Approximate values from a learned model for materials that may not exist (not first-principles results)

| Formula | Theory | Density [g/cm^3] |
|---|---|---|
| S-Te-Sb-As glass (30 at.% Te, 10 at.% Sb and 7 at.% As, balance S) | an ML model of a learned potential | 4.11 |
| SiLaON glass (19.8 at.% Si, 19.8 at.% La, 42.9 at.% O and 17.5 at.% N) | an ML model of a learned potential | 4.84 |
| AlSiON glass (21.5 at.% Al, 17.6 at.% Si, 48.2 at.% O and 12.8 at.% N) | an ML model of a learned potential | 2.74 |
| amorphous Mg40Sb37Ca23 oxide | an ML model of a learned potential | 3.98 |
| tantalum gallium scandium oxide glass (Ga/(Ta+Ga+Sc) = 0.4, Sc/(Ta+Ga+Sc) = 0.08) | an ML model of a learned potential | 5.77 |
| LaSiON glass (29.2 at.% La, 10.2 at.% Si, 53.3 at.% O and 7.3 at.% N) | an ML model of a learned potential | 5.50 |
| amorphous Ga23Si11Te58Se8 | an ML model of a learned potential | 4.78 |
| amorphous As68Ta32 oxide | an ML model of a learned potential | 4.72 |
| SiSrYON glass (27 at.% Si, 10.6 at.% Sr, 1.6 at.% Y, 48.7 at.% O and 12.2 at.% N) | an ML model of a learned potential | 3.22 |
| S-Te-Si glass (23 at.% Te and 21 at.% Si, balance S) | an ML model of a learned potential | 2.74 |
| silicon aluminum lanthanum yttrium oxide glass (Al/(Si+Al+La+Y) = 0.28, La/(Si+Al+La+Y) = 0.24, Y/(Si+Al+La+Y) = 0.09) | an ML model of a learned potential | 3.82 |
| Se-Si-Ge glass (31 at.% Si and 23 at.% Ge, balance Se) | an ML model of a learned potential | 3.72 |
| amorphous Si63Ta19Y18 oxide | an ML model of a learned potential | 3.73 |
| SiLaON glass (24.4 at.% Si, 13.1 at.% La, 50.6 at.% O and 11.9 at.% N) | an ML model of a learned potential | 4.07 |
| silicon aluminum titanium oxide glass (Al/(Si+Al+Ti) = 0.35, Ti/(Si+Al+Ti) = 0.12) | an ML model of a learned potential | 2.47 |
| S-Ge-Ga-Te glass (30 at.% Ge, 10 at.% Ga and 7 at.% Te, balance S) | an ML model of a learned potential | 3.46 |
| S-Ge-Si-Ga-Se glass (25 at.% Ge, 16 at.% Si, 8 at.% Ga and 8 at.% Se, balance S) | an ML model of a learned potential | 3.00 |
| silicon titanium aluminum oxide glass (Ti/(Si+Ti+Al) = 0.26, Al/(Si+Ti+Al) = 0.25) | an ML model of a learned potential | 2.65 |
| aluminum magnesium silicon strontium oxide glass (Mg/(Al+Mg+Si+Sr) = 0.32, Si/(Al+Mg+Si+Sr) = 0.14, Sr/(Al+Mg+Si+Sr) = 0.11) | an ML model of a learned potential | 3.03 |
| Ge-As-S-P glass (22 at.% As, 15 at.% S and 5 at.% P, balance Ge) | an ML model of a learned potential | 4.50 |
| Te-Sb glass (28 at.% Sb, balance Te) | an ML model of a learned potential | 6.09 |
| amorphous Se96Mg4 oxynitride with 24% N | an ML model of a learned potential | 3.78 |
| amorphous Si41Al34Ti13Y12 oxide | an ML model of a learned potential | 2.93 |
| amorphous Sb72Sc28 oxynitride with 5% N | an ML model of a learned potential | 4.58 |
| amorphous As30Ge7Sb47Te16 | an ML model of a learned potential | 5.72 |
| amorphous As50Sr26Mg21Ti3 oxynitride with 23% N | an ML model of a learned potential | 4.08 |
| Ti-doped SiO₂ glass (23 cation % Ti) | an ML model of a learned potential | 2.41 |
| Te-Sn-S glass (31 at.% Sn and 17 at.% S, balance Te) | an ML model of a learned potential | 5.46 |
| amorphous Si91Mg4La3Ti2 oxide | an ML model of a learned potential | 2.30 |
| silicon aluminum scandium magnesium oxide glass (Al/(Si+Al+Sc+Mg) = 0.17, Sc/(Si+Al+Sc+Mg) = 0.07, Mg/(Si+Al+Sc+Mg) = 0.05) | an ML model of a learned potential | 2.37 |
| gallium tantalum oxide glass (Ga₀.₈₇Ta₀.₁₃O₁.₆₃) | an ML model of a learned potential | 4.82 |
| Te-Ge-Sb-Ga glass (26 at.% Ge, 19 at.% Sb and 5 at.% Ga, balance Te) | an ML model of a learned potential | 5.65 |